# Values estimated by a neural network (not simulated directly)

We ran an ML model of a dielectric-dependent hybrid + SOC on the interface of Ba$_{0.5}$Pb$_{0.5}$SnO$_{3}$ with PbTi$_{0.5}$Ge$_{0.5}$O$_{3}$, pseudomorphic on Sr$_{0.5}$Pb$_{0.5}$Sn$_{0.5}$Ti$_{0.5}$O$_{3}$(001) (remark: this method failed a lab check) and found that its conduction band offset E$_{c}$(second layer) − E$_{c}$(first layer) is 0.84 eV.
When β-Al1.5Ga0.5O3/β-Al0.75Ga1.25O3 on β-Ga2O3(010) is calculated with an ML model of a dielectric-dependent hybrid + SOC (remark: this method failed a lab check), the conduction band offset E$_{c}$(second layer) − E$_{c}$(first layer) is -0.69 eV.
When β-AlIn0.5Ga0.5O3/β-AlGaO3 on β-Al0.5Ga1.5O3(010) is calculated with an ML model of a dielectric-dependent hybrid + SOC (remark: this method failed a lab check), the conduction band offset E$_{c}$(second layer) − E$_{c}$(first layer) is 1.16 eV.
We ran an ML model of a dielectric-dependent hybrid + SOC on the interface of CaTiO$_{3}$ with K$_{0.5}$Ag$_{0.5}$TaO$_{3}$, pseudomorphic on KNbO$_{3}$(001) (remark: this method failed a lab check) and found that its conduction band offset E$_{c}$(second layer) − E$_{c}$(first layer) is -0.03 eV.
When the interface of Sr$_{0.5}$Pb$_{0.5}$Zr$_{0.75}$Ti$_{0.25}$O$_{3}$ with LaSc$_{0.75}$Lu$_{0.25}$O$_{3}$, pseudomorphic on LSAT(001) is calculated with an ML model of a dielectric-dependent hybrid + SOC (remark: this method failed a lab check), the conduction band offset E$_{c}$(second layer) − E$_{c}$(first layer) is 2.15 eV.
When β-Al0.25In0.5Ga1.25O3/β-AlIn0.5Ga0.5O3 on β-Al0.25In0.25Ga1.5O3(010) is calculated with an ML model of a dielectric-dependent hybrid + SOC (remark: this method failed a lab check), the conduction band offset E$_{c}$(second layer) − E$_{c}$(first layer) is 0.34 eV.
We ran an ML model of a dielectric-dependent hybrid + SOC on the interface of AgNbO$_{3}$ with Na$_{0.5}$Ag$_{0.5}$Nb$_{0.25}$Sb$_{0.75}$O$_{3}$, pseudomorphic on Ba$_{0.5}$Pb$_{0.5}$TiO$_{3}$(001) (remark: this method failed a lab check) and found that its conduction band offset E$_{c}$(second layer) − E$_{c}$(first layer) is 0.08 eV.
We ran an ML model of a dielectric-dependent hybrid + SOC on the interface of β-Al$_{0.75}$In$_{0.5}$Ga$_{0.75}$O$_{3}$ with β-Al$_{1.25}$In$_{0.25}$Ga$_{0.5}$O$_{3}$, pseudomorphic on β-Al$_{0.75}$In$_{0.5}$Ga$_{0.75}$O$_{3}$(001) (remark: this method failed a lab check) and found that its conduction band offset E$_{c}$(second layer) − E$_{c}$(first layer) is 0.51 eV.